Surrogate-model predictions

1. 2H-tungsten(IV) sulfide, defect pair of a W monovacancy and a Sc-on-W substitution: surrogate HSE06 binding energy (energy cost of separating the pair) for (Sc_W-V_W)³⁻ formed from Sc_W²⁻ + V_W⁻ 0.29 eV
2. anatase titanium(IV) oxide (I4₁/amd), interstitial Co (Coᵢ) diffusion, charge state +2: ML-predicted HSE06 migration barrier 0.87 eV
3. zincblende zinc(II) sulfide, defect pair of a Si-on-Zn substitution and an In-on-Zn substitution: ML-predicted HSE06 (remark: shallow levels aren't counted) transition level ε(+/3+) measured from the VBM 1.91 eV
4. bixbyite scandium(III) oxide (Ia3̄), interstitial N (Nᵢ) diffusion, charge state -1: ML-predicted HSE06 migration barrier 1.58 eV
5. wurtzite GaN (P63mc), Cd on Ga's site next to interstitial Co: ML-HSE06 binding energy (energy cost of separating the pair) for (Cd_Ga-Coᵢ)²⁺ formed from Cd_Ga⁰ + Coᵢ²⁺ 1.36 eV
6. zincblende zinc telluride (F4̄3m), migration of the Re_Zn–V_Zn pair, charge state -2: ML-r2SCAN migration barrier 1.49 eV
7. monoclinic gallia, defect pair of interstitial Li and Ga on the O site: surrogate HSE06 binding energy (energy cost of separating the pair) for (Ga_O-Liᵢ)⁰ formed from Ga_O⁻ + Liᵢ⁺ 0.75 eV
8. alpha-quartz silicon(IV) oxide, defect pair of a P-on-O substitution and a N-on-O substitution: surrogate HSE06 binding energy (energy cost of separating the pair) for neutral pair from neutral constituents 2.39 eV
9. A-lanthanum(III) oxide, defect pair of interstitial Cu and a Lu-on-La substitution: estimated HSE06 (remark: shallow levels aren't counted) transition level ε(2+/3+) measured down from the CBM 4.85 eV
10. zincblende indium monophosphide (F4̄3m), migration of the Te_P–V_P pair, charge state +2: ML-estimated r2SCAN migration barrier 2.61 eV
11. monoclinic HfO2 (P21/c), Nb on Hf's site next to interstitial F: ML-HSE06 binding energy (energy cost of separating the pair) for (Nb_Hf-Fᵢ)⁺ formed from Nb_Hf⁺ + Fᵢ⁰ -0.02 eV
12. zincblende gallium(III) antimonide (F4̄3m), defect pair of a Si-on-Sb substitution and an I-on-Sb substitution: ML-predicted HSE06 binding energy (energy cost of separating the pair) for (I_Sb-Si_Sb)⁺ formed from I_Sb²⁺ + Si_Sb⁻ 0.43 eV
13. orthorhombic disilicon dinitride oxide (Cmc2₁), migration of the As_N–V_N pair, charge state -1: surrogate r2SCAN migration barrier 4.42 eV
14. zincblende carborundum, defect pair of a Pd-on-C substitution and a B-on-C substitution: ML-HSE06 binding energy (energy cost of separating the pair) for (B_C-Pd_C)²⁻ formed from B_C⁻ + Pd_C⁻ -0.05 eV
15. bixbyite indium sesquioxide, defect pair of a Sr-on-In substitution and a Be-on-In substitution: ML-HSE06 (remark: shallow levels aren't counted) transition level ε(2−/−) measured down from the CBM 0.8 eV
16. B4 zinc monoxide, defect pair of a Zn monovacancy and an As-on-Zn substitution: ML-HSE06 (remark: shallow levels aren't counted) transition level ε(0/+) measured from the VBM 2.16 eV